Approximate values from a learned model for possibly hypothetical materials (not first-principles results):

With ML-r2SCAN+rVV10 with HSE06 band edges, we obtain for a Mo (110) [Im-3m] contact to Na2O (111) [Fm-3m], lattice match 2 (remark: this method failed a lab check) a Schottky barrier height for electrons of 2.64 eV. Calculations on Sn4As4IBr3O8 in P2 with ML-r2SCAN meta-GGA yield an electron band mass of 1.61 m_0. With ML-r2SCAN+rVV10, we obtain for the (110) surface of La2Rh3Ga in P42/mnm a work function of 3.06 eV. Calculations on monoclinic Pb2TmSbO6 in C2/m, #12 with ML-r2SCANh yield a heat of formation of -2.08 eV atom⁻¹. Calculations on the Ir3Nb–SiO2 interface with ML-r2SCAN meta-GGA (remark: a learned potential made the glass; this method failed a lab check) yield an effective metal work function of 4.53 eV. Calculations on melt-quenched amorphous titanium indium zinc oxide (In/(Ti+In+Zn) = 0.22, Zn/(Ti+In+Zn) = 0.07) with ML-r2SCAN+rVV10 (remark: a learned potential made the glass) yield a mass density of 4.69 g cm⁻³. Calculations on Na diffusing interstitially in monoclinic NaTlS3 in Cm, #8 (ion charge: 2, path: the easiest) with ML-r2SCAN+rVV10 on a learned potential's paths yield a migration barrier E_m of 0.24 eV. Calculations on monoclinic Sr3CaNp2N6 in C2/m, #12 with ML-r2SCAN meta-GGA yield an electronic part of the relative permittivity at the r²SCAN level of 7.96. Calculations on trigonal AgZnInF6 in P-31c, #163 (at 300 K) with ML-r2SCAN+U yield a k_L (no isotope scattering) of 1.29 W/mK. Calculations on O on S's site in Be5Cd10Se4S8O3 in P-1 (in the growth that favours it most) with ML-r2SCAN+rVV10 with HSE06 band edges (remark: further charges may be stable) yield a formation energy with the Fermi level at midgap of 1.67 eV. Calculations on a (100)-oriented surface of tetragonal K2MnMoN4 in I-4, #82 with ML-r2SCAN meta-GGA yield a surface energy γ of 0.72 J/m². With ML-r2SCAN+rVV10, we obtain for rhombohedral CuCa3 in R-3m, #166 a heat of formation of 0.00 eV atom⁻¹. Calculations on tetragonal AgIn2PSe2 in I-4m2, #119 (at 300 K) with ML-r2SCAN+rVV10 yield a k_L (no isotope scattering) of 1.22 W/mK. With ML-r2SCAN+U+rVV10, we obtain for monoclinic Sr6TaNbMo2O17 in P21/m, #11 a heat of formation of -3.06 eV atom⁻¹. With ML-DFT (PBEsol), we obtain for SrV3NSe4 in Pm a heat of formation of -1.08 eV atom⁻¹. With ML-r2SCAN meta-GGA, we obtain for an isolated Hf solute atom in cubic Ir in Fm-3m, #225 a solution energy relative to the elemental solute of -2.50 eV.